## elpasolite Rb₂NaGaF₆
ML-DFT-r2SCAN results
electronic permittivity by r2SCAN: 2.08